Estimated by a model fitted to DFT

{"formula": "Fd-3m LaMg2(110) on F-43m YNiBi(110)", "xc": "ML-predicted r2SCAN+rVV10", "remark": "this method failed a lab check: work of separation", "W_sep [J/m²]": 1.8}
{"formula": "HoHg(110) [Pm-3m]/RbLaS2(10-14) [R-3m] interface", "xc": "ML-predicted r2SCAN+rVV10", "remark": "this method failed a lab check: work of separation", "W_sep [J/m²]": 1}
{"formula": "P63/m Nb3Se4(10-10) on P63/mmc AuSn(10-11)", "xc": "ML-predicted r2SCAN+rVV10", "W_sep [J/m²]": 1.2}
{"formula": "In(001) [I4/mmm]/CoSn(20-21) [P6/mmm] interface", "xc": "ML-predicted r2SCAN+rVV10", "W_sep [J/m²]": 1.8}
{"formula": "K2Se(110) [Fm-3m]/Li3N(10-10) [P6/mmm] interface", "xc": "ML-predicted r2SCAN+rVV10", "W_sep [J/m²]": 0.4}
{"formula": "Co(111) [Fm-3m]/YPt3(111) [Pm-3m] interface", "xc": "ML-predicted r2SCAN+rVV10", "W_sep [J/m²]": 3.4}
{"formula": "Na(110) [Im-3m]/Ta(100) [Im-3m] interface", "xc": "ML-predicted r2SCAN+rVV10", "W_sep [J/m²]": 1.1}
{"formula": "Sb(0001) on Ti-terminated CaTiO3(010)", "xc": "ML-predicted r2SCAN+rVV10", "remark": "this method failed a lab check: a work of adhesion's change between two substrates", "W_sep [J/m²]": 0.4}
{"formula": "ZnSe(100) [F-43m]/KAlF4(001) [P4/mbm] interface", "xc": "ML-predicted r2SCAN+rVV10", "W_sep [J/m²]": 0.2}
{"formula": "YZn(111) [Pm-3m]/InAs(100) [F-43m] interface", "xc": "ML-predicted r2SCAN+rVV10", "remark": "this method failed a lab check: work of separation", "W_sep [J/m²]": 2.7}
{"formula": "Ta2Te3(20-1) [C2/m]/LiCl(100) [Fm-3m] interface", "xc": "ML-predicted r2SCAN+rVV10", "remark": "this method failed a lab check: work of separation", "W_sep [J/m²]": 0.2}
{"formula": "P2/c LuTaO4(010) on C2/c LuNbO4(010)", "xc": "ML-predicted r2SCAN+rVV10", "W_sep [J/m²]": 2.1}
{"formula": "Im-3m Na(110) on Fm-3m PbSe(100)", "xc": "ML-predicted r2SCAN+rVV10", "remark": "this method failed a lab check: work of separation", "W_sep [J/m²]": 0.6}
{"formula": "Pm-3m MgAu(110) on C2/m As2Te3(201)", "xc": "ML-predicted r2SCAN+rVV10", "remark": "this method failed a lab check: work of separation", "W_sep [J/m²]": 0.8}
{"formula": "Ti3AlC2(0001) [P6_3/mmc]/PdCu3(100) [Pm-3m] interface", "xc": "ML-predicted r2SCAN+rVV10", "W_sep [J/m²]": 4.6}
{"formula": "Ag2F(01-11) [P-3m1]/BP(110) [F-43m] interface", "xc": "ML-predicted r2SCAN+rVV10", "remark": "this method failed a lab check: work of separation", "W_sep [J/m²]": 1.7}
{"formula": "Nb4O5(101) [P4_2/nmc]/NaYS2(0001) [R-3m] interface", "xc": "ML-predicted r2SCAN+rVV10", "remark": "this method failed a lab check: work of separation", "W_sep [J/m²]": 1.3}
{"formula": "Co2MnGe(100) [Fm-3m]/RuP2(101) [Pnnm] interface", "xc": "ML-predicted r2SCAN+rVV10", "remark": "this method failed a lab check: work of separation", "W_sep [J/m²]": 4}
{"formula": "Fe3Al(100) [Fm-3m]/Bi2O2Se(103) [I4/mmm] interface", "xc": "ML-predicted r2SCAN+rVV10", "remark": "this method failed a lab check: work of separation", "W_sep [J/m²]": 2}
{"formula": "Ca2SnO4(101) [Pbam]/NaTlO2(10-14) [R-3m] interface", "xc": "ML-predicted r2SCAN+rVV10", "W_sep [J/m²]": 0.9}
{"formula": "BiAlO3(11-20) [R3c]/BaSb2O6(10-12) [P-31m] interface", "xc": "ML-predicted r2SCAN+rVV10", "W_sep [J/m²]": 1.5}
{"formula": "Mn2Au(001) [I4/mmm]/Ag2BaSnS4(001) [I222] interface", "xc": "ML-predicted r2SCAN+rVV10", "remark": "this method failed a lab check: work of separation", "W_sep [J/m²]": 1.9}
{"formula": "SrCaGe(001) [Pnma]/Y2SiO5(11-1) [C2/c] interface", "xc": "ML-predicted r2SCAN+rVV10", "W_sep [J/m²]": 1.2}
{"formula": "LiGa(111) [Fd-3m]/Ir2P(110) [Fm-3m] interface", "xc": "ML-predicted r2SCAN+rVV10", "W_sep [J/m²]": 2.6}